Compound; Space group; System; Method; Remark; Result
Al2O3 covered by largely disordered PbPt; -; -; ML-DFT-r2SCAN; "a learned potential made the glass; this method failed a lab check"; eWF 4.2 eV
Ru7VTi8Sr8O4F8; I4/mmm; neutral Ru vacancy, Ru-rich growth conditions; ML-DFT-r2SCAN; -; E_f 1.4 eV